Surrogate-model predictions

3C-silicon carbide, Si-vacancy-assisted migration of Si-site As, 2- charge state by surrogate HSE06 -> migration barrier 3.49 eV
monoclinic zirconia, Ruᵢ diffusion, 3+ charge state by ML-estimated r²SCAN -> migration barrier 3.06 eV
Al2O3 (space group C2/m), C migration by the interstitial mechanism, θ-phase, charge 0 by ML-predicted r²SCAN -> migration barrier 1.52 eV